Predictions of a model fitted to DFT.

When MoTaCa₂O₆ (space group No. 14) is calculated with ML-r²SCAN+U, the formation energy is -3.1 eV/atom.